TaNi3 on GaAs(001) by ML-r2SCAN → interface energy 1.14 J/m²
Ru<sub>2</sub>Cr<sub>2</sub>LaMn<sub>3</sub>O<sub>12</sub> (Pm) by ML-r2SCAN+U → energy of formation -2.14 eV/atom
NaBaMoN3 (C2/c) by ML-r2SCAN → bulk modulus 73 GPa
Sn<sub>2</sub>Ca<sub>2</sub>Cs<sub>6</sub>Sb<sub>7</sub>Se<sub>8</sub> (P2<sub>1</sub>) by ML-HSE06 → predicted band gap 1.06 eV
Zr6BaZn2 (P-62m) by ML-r2SCAN → bulk modulus 69 GPa
AgTl<sub>2</sub>Y<sub>6</sub>Cs<sub>7</sub>O<sub>16</sub> (P2<sub>1</sub>/c) by ML-r2SCAN → mean electron mass 0.77 m_e
a-Si<sub>49</sub>S<sub>28</sub>Se<sub>16</sub>Ga<sub>7</sub> by an ML model of a learned potential → density 2.88 g/cm³
GaIr<sub>2</sub>La<sub>2</sub>(101) surface (C2/c) by ML-r2SCAN → surface energy 1.01 J/m2